Calculated results with some random noise added

With approximate DFT-HSE06, we obtain for the C–La complex (C$_{O}$–La$_{Hf}$) in ferroelectric orthorhombic hafnium oxide a transition level above valence band (-2/-3) of 3.84 eV.